ML estimates for real and hypothetical materials (not first-principles results).

Task: estimate the ML-r²SCAN+rVV10 result for the SnS2(103) surface (P42/nmc).
Answer: ionization energy 6.28 eV